Estimates, from a fitted model

ML-estimated thermal conductivity k [W/(cm K)]:
Sr3Si2O7 0.0241
Zn0.35Be0.65Se (zinc beryllium selenide) 0.104
SrZn2S2 (strontium zinc sulfide) 0.0235
HfCoAs (hafnium cobalt arsenide) 0.063
Eu2Sb2H2O9 0.0411
TlGe7 (thallium germanide) 0.109
Ba2ErTaO6 (barium erbium tantalum oxide) 0.0326
Mg3Al2Si3Te12 0.0110
chlorine pentafluoride (ClF5) 0.0109
YbBa2Sb2 (ytterbium barium antimonide) 0.0094
PbBr4 0.0055
ordered BaTe0.5Se0.5 0.0356
Zn0.5Be0.5Se (zinc beryllium selenide) 0.088
ordered Li0.5Rb1.5O 0.0124
LaSSeO 0.0224
LiY2AgSe4 (lithium yttrium silver selenide) (I-42d, #122) 0.0119
germanium carbide (GeC) 5.4
Zn0.84Be0.02Cd0.02Mg0.12Se 0.0355
Mo0.1W0.9O2 (molybdenum tungsten oxide) 0.122
Se4P2O15 0.0262
Tl3BrO3 0.0084
NiMoO2 0.343
TbYbS3 (terbium ytterbium sulfide) 0.0145
LaTmW2O9 (lanthanum thulium tungsten oxide) 0.0207